ML estimates for known or invented materials (not calculations):

When IrZnGe2 [Cmcm, No. 63] is calculated with ML-r2SCAN meta-GGA, the predicted E_gap is 0.00 eV.

We ran an ML model of a learned potential on non-crystalline (Al2O3)0.487(Ta2O5)0.252(SiO2)0.261 and found that its ρ is 4.39 g/cm3.

When amorphous Ta62Zn32W6 oxide is calculated with ML-r2SCAN+rVV10 (remark: a learned potential made the glass), the ρ is 7.20 g/cm3.

When substitutional gold on the cadmium site (Au_Cd) in Cd3Te2Se [Cc, No. 9] (in the growth regime where the defect forms most readily) is calculated with ML-r2SCAN+rVV10 with HSE06 band edges (remark: further charges may be stable), the ΔH_f (E_F = E_VBM + E_g/2) is 0.95 eV.

When Cu4GePb2S6 [P-1, No. 2] (T/K = 300) is calculated with ML-r2SCAN+rVV10, the k_L (no isotope scattering) is 0.69 W/(m·K).

When P-3m1 ZrS2(0001) on P2/c YTaO4(001) is calculated with ML-r2SCAN+rVV10 with HSE06 band edges, the valence band offset E_v(ZrS2) − E_v(YTaO4) is 1.72 eV.

We ran ML-r2SCAN+rVV10 with HSE06 band edges on a sulfur-on-silicon antisite (S_Si) in NiSiS3 [C2/m, No. 12] (in the growth regime where the defect forms most readily) (remark: further charges may be stable) and found that its ΔH_f (E_F = E_VBM + E_g/2) is 2.61 eV.

We ran ML-r2SCAN meta-GGA on a dilute Ge solute in Zn [Fm-3m] and found that its enthalpy of solution from the pure element is 0.67 eV.

When BaTiO3/SrZr0.25Hf0.75O3 on KTa0.25Nb0.75O3(001) is calculated with an ML model of a dielectric-dependent hybrid+SOC (remark: this method failed a lab check), the conduction band offset E_c(SrZr0.25Hf0.75O3) − E_c(BaTiO3) is 2.25 eV.

When Ba3CdGe2 [P21/c] is calculated with ML-HSE06 hybrid DFT, the E_form is -0.52 eV atom⁻¹.

We ran ML-r2SCAN+U and HSE06 on Mg3V2Si4O14 [C2/c, No. 15] and found that its electronic contribution to the dielectric constant is 3.02.

When Sc at infinite dilution in face-centered cubic Au is calculated with ML-r2SCAN meta-GGA, the enthalpy of solution from the pure element is -2.52 eV.

When amorphous Ba16Te84 is calculated with ML-r2SCAN+rVV10 (remark: a learned potential made the glass), the energy of formation is -0.31 eV atom⁻¹.

When an a-Ti0.6Sc0.4O1.8/GaN gate stack is calculated with ML-r2SCAN with hybrid band edges (remark: a learned potential made the glass; this method failed a lab check), the electron tunneling barrier is 0.90 eV.

When non-crystalline (TiO2)0.52(Al2O3)0.156(HfO2)0.185(SiO2)0.139 is calculated with ML-r2SCAN+rVV10 (remark: a learned potential made the glass), the ρ is 4.54 g/cm3.

We ran ML-r2SCAN+rVV10 on single-layer phosphorene contacted by Al (111) and found that its energy per unit area to separate the interface into unrelaxed slabs is 0.70 J m-2.

When a neutral vacant oxygen site (Va_O) in ZnHfO3 [Pnma, No. 62] (O-rich conditions) is calculated with ML-DFT (PBEsol), the energy of formation is 5.37 eV.

We ran ML-RPBE on Nd2Rh2Zn(111) [Fdd2, No. 43] and found that its RPBE ΔE_ads(*N) is -0.56 eV.

When Sc4Cu4SnGe3Se12 [Pnma] is calculated with ML-HSE06 hybrid DFT, the predicted E_gap is 1.36 eV.

We ran ML-r2SCAN meta-GGA on O in hcp Co at 850 K and found that its ΔG_seg (bulk → GB) is -0.85 eV.

We ran ML-r2SCAN+rVV10 with HSE06 band edges on substitutional holmium on the calcium site (Ho_Ca) in Ca3CdTe4 [P-43m, No. 215] (in the growth regime where the defect forms most readily) (remark: further charges may be stable) and found that its ΔH_f (E_F = E_VBM + E_g/2) is 0.49 eV.

We ran ML-r2SCAN+rVV10 on a neutral vacant indium site (Va_In) in BiInTe3 [R-3m, No. 166] (In-rich conditions) and found that its energy of formation is 2.02 eV.

We ran ML-r2SCAN+rVV10 on non-crystalline Ga6As7Se87 (remark: a learned potential made the glass) and found that its energy of formation is -0.02 eV atom⁻¹.